According to ML-r2SCAN, from the Fermi surface, Ag1 Mg1 Pd1 (space group P6<sub>3</sub>/mmc) has an average plasma frequency of 7.37 eV. At the ML-r2SCAN+rVV10 level, NiZn3O8·4H2O (space group P-1) shows a bulk modulus B of 46.4 GPa.